A fitted model's guesses for real and hypothetical materials (not simulated directly):

We ran ML-r2SCAN+rVV10 on Al(001) on Y2SiO5(001) (X2 oxyorthosilicate structure) (remark: this method failed a lab check) and found that its work of separation is 1.02 J/m².
When Ba(110)/SnO2-terminated BaSnO₃(001) (cubic perovskite type) is calculated with ML-r2SCAN+rVV10 (remark: this method failed a lab check), the work of separation is 2.62 J/m².
We ran ML-r2SCAN+rVV10 on Pb(111)/LaGaO₃(100) (orthorhombic perovskite type) (remark: this method failed a lab check) and found that its work of separation is 0.56 J/m².
We ran ML-r2SCAN+rVV10 on TiN(001)/Ti-terminated CaTiO₃(010) (orthorhombic perovskite type) (remark: this method failed a lab check) and found that its work of separation is 1.75 J/m².
When Co(0001)/NaF(110) (rock salt type) is calculated with ML-r2SCAN+rVV10 (remark: this method failed a lab check), the work of separation is 0.61 J/m².
When Zr(0001)/TaN(110) (rock salt structure) is calculated with ML-r2SCAN+rVV10 (remark: this method failed a lab check), the work of separation is 4.44 J/m².
We ran ML-r2SCAN+rVV10 on Rh(111)/Y₂O₃(110) (bixbyite type) (remark: this method failed a lab check) and found that its work of separation is 1.56 J/m².
We ran ML-r2SCAN+rVV10 on Pd(111)/Mo₂N(100) (anti-anatase type) (remark: this method failed a lab check) and found that its work of separation is 3.75 J/m².
We ran ML-r2SCAN+rVV10 on Pt(001)/N-terminated MoN(112̄0) (δ-MoN type) (remark: this method failed a lab check) and found that its work of separation is 2.26 J/m².
We ran ML-r2SCAN+rVV10 on Nb(110) on B-ended NbB2(0001) (aluminium diboride structure) (remark: this method failed a lab check) and found that its work of separation is 5.88 J/m².
We ran ML-r2SCAN+rVV10 on Sn(100) on NbN(110) (rock salt structure) (remark: this method failed a lab check) and found that its work of separation is 2.03 J/m².
We ran ML-r2SCAN+rVV10 on Al(111)/Ni₂B(101) (CuAl2 type) (remark: this method failed a lab check) and found that its work of separation is 3.80 J/m².
When Pb(001)/Nb₂C(0001) (anti-CdI2 type) is calculated with ML-r2SCAN+rVV10 (remark: this method failed a lab check), the work of separation is 2.54 J/m².
We ran ML-r2SCAN+rVV10 on Ru(0001)/Si-terminated W₅Si₃(110) (W5Si3 type) (remark: this method failed a lab check) and found that its work of separation is 4.42 J/m².
We ran ML-r2SCAN+rVV10 on Rh(111)/ZrO₂(100) (polar orthorhombic hafnia structure) (remark: this method failed a lab check) and found that its work of separation is 1.61 J/m².
When RuAl(110)/BaO-terminated BaZrO₃(001) (cubic perovskite type) is calculated with ML-r2SCAN+rVV10 (remark: this method failed a lab check), the work of separation is 0.87 J/m².
When Rh(111)/NaTaO₃(001) (orthorhombic perovskite type) is calculated with ML-r2SCAN+rVV10 (remark: this method failed a lab check), the work of separation is 1.16 J/m².
When Ag(001)/Y₂Si₂O₇(111) (thortveitite type) is calculated with ML-r2SCAN+rVV10 (remark: this method failed a lab check), the work of separation is 0.67 J/m².
When CuPd(110)/HfO₂(111) (baddeleyite structure) is calculated with ML-r2SCAN+rVV10 (remark: this method failed a lab check), the work of separation is 1.26 J/m².
When Pd(001) on TiO2(001) (anatase structure) is calculated with ML-r2SCAN+rVV10 (remark: this method failed a lab check), the work of separation is 1.41 J/m².
When W(110)/LaPO₄(010) (monazite type) is calculated with ML-r2SCAN+rVV10 (remark: this method failed a lab check), the work of separation is 0.87 J/m².
We ran ML-r2SCAN+rVV10 on Cd(0001)/TiO2-terminated SrTiO₃(001) (cubic perovskite type) (remark: this method failed a lab check) and found that its work of separation is 0.66 J/m².
We ran ML-r2SCAN+rVV10 on Co(0001)/Ni₂Si(100) (Co2Si type) (remark: this method failed a lab check) and found that its work of separation is 3.84 J/m².
When Al₃Sc(111)/NaTaO₃(001) (orthorhombic perovskite type) is calculated with ML-r2SCAN+rVV10 (remark: this method failed a lab check), the work of separation is 1.22 J/m².
When Pd(111) on CoSi2(111) (fluorite structure) is calculated with ML-r2SCAN+rVV10 (remark: this method failed a lab check), the work of separation is 4.19 J/m².
We ran ML-r2SCAN+rVV10 on In(101)/Mo₂N(101) (anti-anatase type) (remark: this method failed a lab check) and found that its work of separation is 2.10 J/m².
When TiN(001) on Pt2Si(101) (ThH2 structure) is calculated with ML-r2SCAN+rVV10 (remark: this method failed a lab check), the work of separation is 1.84 J/m².
We ran ML-r2SCAN+rVV10 on TiN(001) on TiSi(001) (FeB structure) (remark: this method failed a lab check) and found that its work of separation is 1.73 J/m².
We ran ML-r2SCAN+rVV10 on Na(110)/MgTiO₃(0001) (ilmenite type) (remark: this method failed a lab check) and found that its work of separation is 1.05 J/m².
When Al(001)/LaAlO₃(101̄0) (rhombohedral perovskite type) is calculated with ML-r2SCAN+rVV10 (remark: this method failed a lab check), the work of separation is 1.07 J/m².
We ran ML-r2SCAN+rVV10 on Au(111) on Al2SiO5(001) (andalusite structure) (remark: this method failed a lab check) and found that its work of separation is 0.67 J/m².
We ran ML-r2SCAN+rVV10 on Sc(0001)/CoSi(001) (FeSi type) (remark: this method failed a lab check) and found that its work of separation is 4.02 J/m².